Crystal	Symmetry	System	Method	Remark	Result
monoclinic C<sub>13</sub>H<sub>12</sub>BrN<sub>3</sub>O<sub>4</sub>	Cc	-	ML-r2SCAN meta-GGA	-	ε<sub>s</sub> 4.37
GaAsS4	#14	native S interstitial (S(i)), in the growth that favours it most	ML-r2SCAN with HSE06 band edges	further charges may be stable	defect formation energy E^f for a mid-gap Fermi level 0.79 eV
film of crystalline Nb<sub>3</sub>RuC<sub>4</sub> on amorphous HfO<sub>2</sub>	-	-	ML-r2SCAN meta-GGA	a learned potential made the glass; this method failed a lab check	EWF 4.31 eV
tetragonal Ca<sub>2</sub>PrPaSb<sub>4</sub>	I4/mmm	-	ML-HSE06 hybrid DFT	4f levels left out	estimated energy band gap 0.08 eV
hexagonal Sr<sub>6</sub>AlN<sub>5</sub>	P6<sub>3</sub>/mcm	-	ML-r2SCAN meta-GGA	-	electronic dielectric constant 5.29
Y3Au2Ga7	Cmmm	-	ML-r2SCAN meta-GGA	-	free-carrier plasma frequency 4.44 eV
NaCuPO4	P212121	-	ML-HSE06 hybrid DFT	-	estimated energy band gap 3.94 eV
P-42<sub>1</sub>m BaS<sub>3</sub>(001) on Pnnm RuAs<sub>2</sub>(010)	-	-	ML-r2SCAN+rVV10 with HSE06 band edges	-	VBO (film − the substrate) -0.44 eV
SO3	P-1	-	ML-r2SCAN+rVV10	-	estimated energy band gap 6.06 eV
Zn(0001)–HfS<sub>2</sub> monolayer interface	-	-	ML-r2SCAN+rVV10	-	work per unit area to rigidly separate the interface 0.47 J/m2
rhombohedral W<sub>2</sub>Au<sub>3</sub>P<sub>5</sub>(10-11) slab	R-3m	-	ML-r2SCAN meta-GGA	-	surface formation energy 1.03 J/m2
rhombohedral ScHf<sub>2</sub>O<sub>2</sub>	R-3m	-	ML-r2SCAN meta-GGA	-	electron-phonon resistivity at 300 K 56 micro-ohm cm
amorphous silicon barium oxynitride (Ba/(Si+Ba) = 0.04, N/(N+O) = 0.05)	-	-	ML-r2SCAN+rVV10	a learned potential made the glass	formation energy per atom -2.86 eV per atom
CuAu(101) coating on MgWO<sub>4</sub>(010)	-	-	ML-r2SCAN+rVV10	this method failed a lab check	W<sub>sep</sub> 0.59 J/m2
cubic Ir	Fm-3m	single tin impurity atom	ML-r2SCAN meta-GGA	-	dissolution energy from the elemental solute 0.57 eV
monoclinic AgZn<sub>2</sub>O<sub>4</sub>	P2/m	-	ML-r2SCAN meta-GGA	-	shear modulus G 30.6 GPa